compound	symmetry	theory	remark	result
Sr₈CaAg₄Re₃O₂₄	Pm3̄m, cubic	ML-HSE	-	predicted E_gap 0.00 eV
La₄InGa₃FePd₉	P1, triclinic	ML-r²SCAN	-	free-carrier plasma frequency 2.39 eV
Zn₂Sc₇Al₂	Imm2, orthorhombic	ML-r²SCAN	-	free-carrier plasma frequency 2.04 eV
Ta₂Se on a 4H-SiC (0001) substrate	-	ML-r2SCAN with HSE06 band edges	this method failed a lab check	electron barrier height 0.76 eV
Zr₆₄N₃₆ glass (2.463 g/cc)	-	ML-r2SCAN+rVV10	a learned potential made the glass	formation energy E_f -1.20 eV atom⁻¹
Zn₂SnGeAs₄	I4̄, tetragonal	ML-r²SCAN	without LO-TO splitting	highest-frequency Γ mode without LO–TO splitting 262 cm⁻¹
monolayer hafnium diselenide contacted by cadmium (0001)	-	ML-r2SCAN+rVV10 with HSE06 band edges	this method failed a lab check	electron barrier height 0.18 eV
ZrTaC₂ (101̄2) surface	P3̄1m, trigonal	ML-r²SCAN	-	adsorption energy E_ads of F at the r2SCAN level -1.53 eV